Estimates for ideal, clean interfaces

crystal & functional & remark & work of separation [J/m2] \\
\hline
Co(0001) on YB-ended YB2(11−21) (aluminium diboride structure) & ML-estimated r2SCAN+rVV10 & this method has passed no lab check, and failed one on pairs that react & 3.9 \\
TaB2(10-11) on top of BaSiO3(001) & ML-estimated r2SCAN+rVV10 & this method failed a lab check: work of separation & 0.7 \\
Ga(111) on top of InN(11-20) & ML-estimated r2SCAN+rVV10 & this method failed a lab check: work of separation & 2 \\
NiMnSb(111) on top of Mo2C(101) & ML-estimated r2SCAN+rVV10 & - & 4 \\